Approximate values from a learned model for known or invented materials:

Compound  Space group  System  Theory  Result
Nd2ThVSb2Pt3  #51  -  ML-r²SCAN  CIE L* 73.1
Sr3SeTe2  #1  -  ML-r²SCAN+rVV10  zero-point vibrational energy 18.9 meV/atom
Cu2MnSiOS3  #8  -  ML-r²SCAN  electronic polarizability 20.7 Å³ per formula unit
RhAsSe4  #2  T = 300 K  ML-r²SCAN+rVV10  anharmonic phonon linewidth as a percentage of phonon frequency (weighted by heat capacity) 1.01
CuMg2(VO4)2  #2  -  ML-HSE06  index of refraction 1.92
Zn4SeTe3  R3m  -  ML-r²SCAN+SOC  magnitude of the conduction-band spin splitting 0.0 meV
HgZnS2  #33  -  ML-r²SCAN  largest effective e31 of a substrate-clamped film 0.49 C/m2
gold(001) coating on Ca-terminated calcium titanate (010)  -  -  ML-r²SCAN+rVV10  vertical distance across the interface 2.51 Å